Estimates for ideal, clean interfaces

| crystal | method | remark | work of separation [J/m²] |
|---|---|---|---|
| TiAl3(101) [I4/mmm] on a HfGeO4(001) [I41/a] substrate | ML-estimated r2SCAN+rVV10 | this method failed a lab check: work of separation | 2.21 |
| Pd(001)/LaScO3(001) | ML-estimated r2SCAN+rVV10 | this method failed a lab check: a work of adhesion's change between two substrates | 1.6 |
| ZrSiO4(110) [I41/amd] on a MgTa2O6(100) [P42/mnm] substrate | ML-estimated r2SCAN+rVV10 | - | 2.43 |
| Cu3Au(111) on LaInO3(100) (orthorhombic perovskite structure) | ML-estimated r2SCAN+rVV10 | this method failed a lab check: a work of adhesion's change between two substrates | 1.26 |
| Cmce Ga(001) on P-3m1 Mg3Sb2(0001) | ML-estimated r2SCAN+rVV10 | this method failed a lab check: work of separation | 1.1 |
| Co2MnSi(110) [Fm-3m] on a KLuS2(10-14) [R-3m] substrate | ML-estimated r2SCAN+rVV10 | this method failed a lab check: work of separation | 0.95 |
| Imma BaAg2(112) on P21/m HfSe3(001) | ML-estimated r2SCAN+rVV10 | this method failed a lab check: work of separation | 1.23 |
| I4/mcm Hf2Si(001) on Pm-3m RuAl(100) | ML-estimated r2SCAN+rVV10 | - | 6.81 |
| ZrB2(11-20) [P6/mmm] on a La2Si2O7(001) [P21/c] substrate | ML-estimated r2SCAN+rVV10 | this method failed a lab check: work of separation | 1.62 |
| Im-3m Mo(100) on P42/mnm RuO2(110) | ML-estimated r2SCAN+rVV10 | - | 5.03 |
| Al(111) [Fm-3m] on a SnS2(0001) [P-3m1] substrate | ML-estimated r2SCAN+rVV10 | this method failed a lab check: work of separation | 1.5 |
| Ba2CaWO6(110) [I4/m] on a SrHfO3(101) [Pnma] substrate | ML-estimated r2SCAN+rVV10 | - | 2.72 |